Machine-learning estimates, not calculations

compound  symmetry  system  method  remark  (−4/−5) thermodynamic transition level above the valence band edge [eV]
HfO2  Pca21  Mg on Hf's site next to interstitial Mn  ML-HSE06 hybrid DFT  shallow levels aren't counted  6.02